Estimated by a model fitted to DFT

Compound, Method, Remark, Ideal work of separation (W_sep) [J m⁻²]
cubic Fe (110)/trigonal TiSe₂ (0001) interface, ML-predicted r²SCAN+rVV10, -, 1.58
cubic YB₁₂ (110)/rhombohedral BiI₃ (01-12) interface, ML-predicted r²SCAN+rVV10, this method failed a lab check: work of separation, 1.2
C15 NdMg₂ (111)/tetragonal Zr₂Ni (110) interface, ML-predicted r²SCAN+rVV10, -, 2.65
P63/mmc CrSb(0001) on Fm-3m TbTe(100), ML-predicted r²SCAN+rVV10, -, 1.48
tetragonal Co₂B (110)/hexagonal Tm (0001) interface, ML-predicted r²SCAN+rVV10, -, 4.49
P-62m TaN(10-10) on P-3m1 Nd2O2Se(0001), ML-predicted r²SCAN+rVV10, this method failed a lab check: work of separation, 2.18
cubic TmAu (100)/hexagonal Ti₅Si₃ (10-10) interface, ML-predicted r²SCAN+rVV10, -, 3.32
Pbcn W2C(101) on P6/mmm ThNi2(0001), ML-predicted r²SCAN+rVV10, -, 4.73
Fm-3m La(111) on Pm-3m FeNi3(111), ML-predicted r²SCAN+rVV10, -, 3.53
Fm-3m LaS(100) on P-3m1 TiSe2(0001), ML-predicted r²SCAN+rVV10, -, 1.58
trigonal Ti₃O (10-11)/C40 NbGe₂ (10-10) interface, ML-predicted r²SCAN+rVV10, -, 3.96
cubic FeNi₃ (110)/L10 MnPt (110) interface, ML-predicted r²SCAN+rVV10, -, 3.92
Pnma Ni2Si(001) on I4/mcm Fe2B(001), ML-predicted r²SCAN+rVV10, -, 4.29
monoclinic As₂Se₃ (010)/half-Heusler LiAlGe (110) interface, ML-predicted r²SCAN+rVV10, -, 0.69
orthorhombic FeAl₃Si₂ (001)/pyrite-type RuSe₂ (100) interface, ML-predicted r²SCAN+rVV10, this method failed a lab check: work of separation, 2.23
cubic C (100)/rhombohedral KErS₂ (10-14) interface, ML-predicted r²SCAN+rVV10, -, 0.81